Estimates for ideal, clean interfaces

At the ML-r2SCAN+rVV10 level, F4̄3m ZnTe(110) covered by P6₃/mmc Tl(0001) (remark: this method failed a lab check: work of separation) shows a work of separation of 0.36 J/m².

According to ML-r2SCAN+rVV10, Pnma CoB(001) covered by Fd3̄m LaMg₂(111) has a work of separation of 3.8 J/m².

According to ML-r2SCAN+rVV10, I4/mcm Zr2Si(101) on P-62m SrAs(10-10) (remark: this method failed a lab check: work of separation) has a work of separation of 1.81 J/m².

At the ML-r2SCAN+rVV10 level, Sb(0001) on Nb2C(01−11) (anti-CdI2 structure) (remark: this method has passed no lab check, and failed one on pairs that react) shows a work of separation of 1.54 J/m².